ML estimates for known or invented materials (not first-principles results):

| Compound | Space group | Method | Remark | Result |
|---|---|---|---|---|
| BaGe2S5 | Cmce | ML-DFT (r2SCAN) | - | mean κ_lat at room temperature with no phonon–isotope scattering (r2SCAN phonon BTE) 1.00 W/m·K |
| ZnxCd1−xSe (x = 0.5625)–zinc telluride heterointerface, strained to InP (110) | - | ML-HSE06 + SOC | this method failed a lab check | barrier height for electrons going from the first layer to the second layer 1.20 eV |